Estimates for ideal, clean interfaces

{"formula": "Pd(111)–rock salt-type LiCl(001) interface", "xc": "ML-predicted r2SCAN+rVV10", "remark": "this method failed a lab check: a work of adhesion's change between two substrates", "work of separation [J/m²]": 0.6}